Estimated by a model fitted to DFT

| formula | functional | remark | ideal work of separation (W_sep) [J m-2] |
|---|---|---|---|
| film of InGaP2(100) (P-4m2) [zincblende (110)] on Rb2SnCl6(110) (Fm-3m) | estimated r2SCAN+rVV10 | - | 0.24 |
| film of ZrB12(100) (Fm-3m) on BiOF(001) (P4/nmm) | estimated r2SCAN+rVV10 | this method failed a lab check: work of separation | 1.13 |